Properties predicted by machine learning for known or invented materials.

[ML-HSE06 + SOC] AlAsP (P content 12.5%)/In₀.₆₂₅Al₀.₁₂₅Ga₀.₂₅P heterojunction on GaAs(001) (remark: this method failed a lab check): valence band offset Ev(AlAs₀.₈₇₅P₀.₁₂₅) − Ev(In₀.₆₂₅Al₀.₁₂₅Ga₀.₂₅P) = -0.09 eV
[ML-r²SCAN] Sc₆C₂AsSe₃ [C2/m, no. 12]: bulk modulus = 107 GPa
[ML-r²SCAN] MgSn5 [P6/mmm], (21-30) surface: surface formation energy = 0.38 J/m2
[ML-r2SCAN and HSE06] ScTiBiO₅ [Pnma, no. 62]: static k value = 27.7
[ML-r2SCAN+rVV10 with HSE06 band edges] GeSc₂Te₄ [Pnma, no. 62], Teᵢ, in the growth that favours it most (remark: further charges may be stable): defect formation enthalpy with the Fermi energy at midgap = 1.66 eV
[ML-r²SCAN] MgAg on InAlAs2(110): areal energy density of the interface = 0.34 J/m2
[ML-r²SCAN] Rh₂GeGa [P4/mmm, no. 123]: shear modulus = 41.6 GPa
[ML-r²SCAN] CaMg₃Se₄ [P3̄m1, no. 164]: static k value = 12.6